formula; symmetry; functional; electron effective mass m* [m_e]
Rb₂BaCuRh₂F₁₂; P312, #149; ML-DFT-r2SCAN; 45
Y₂O(TeO₃)₂; P4₂/ncm, #138; ML-DFT-r2SCAN; 1.07
RbNb4Br11; Pmma; ML-r²SCAN+rVV10; 2.9
Ba₃PdSn₂O₉; P-3m1, #164; ML-r²SCAN+U; 0.39